{"compound": "Ti₅CoSb₃(10-10) surface", "space_group": "P6₃/mcm, hexagonal", "method": "ML-DFT (r2SCAN)", "WF [eV]": 4.30}
{"compound": "BaGeF₆", "space_group": "R-3m, rhombohedral", "system": "point defect Ca_{Ba}", "method": "ML-r2SCAN with HSE06 band edges", "remark": "further charges may be stable", "trap level Et − Ev (0/-) [eV]": 7.29}
{"compound": "junction between PbZrₓTi₁₋ₓO₃ (x = 0.25) and CaSnO₃ (substrate: La₀.₅Y₀.₅ScO₃(001))", "method": "an ML model of a dielectric-dependent hybrid + spin-orbit coupling", "remark": "this method failed a lab check", "CBO (second layer relative to the first layer) [eV]": 0.61}
{"compound": "junction between KNbₓSb₁₋ₓO₃ (x = 0.5) and SrₓCa₁₋ₓHfO₃ (x = 0.5) (substrate: SrSnO₃(001))", "method": "an ML model of a dielectric-dependent hybrid + spin-orbit coupling", "remark": "this method failed a lab check", "CBO (second layer relative to the first layer) [eV]": 2.14}
{"compound": "Fd-3m PrMg2(100) on C2/c Ta2O5(100)", "method": "ML-r2SCAN+rVV10 with HSE06 band edges", "remark": "this method failed a lab check; 4f levels left out", "n-type SBH [eV]": 0.28}
{"compound": "Ta", "space_group": "P6₃/mmc, hexagonal", "system": "Cu at infinite dilution", "method": "ML-DFT (r2SCAN)", "heat of solution with respect to the pure elemental solute [eV]": 0.57}
{"compound": "Ca2ZnCd2HgAs4", "space_group": "P-1", "system": "at 300 K", "method": "ML-DFT (r2SCAN)", "isotope-pure lattice thermal conductivity (LTC) [W m-1 K-1]": 0.84}
{"compound": "ZrW2O8", "space_group": "P213", "system": "Co on Zr's site", "method": "ML-r2SCAN with HSE06 band edges", "remark": "further charges may be stable", "trap level Et − Ev (+/0) [eV]": 1.20}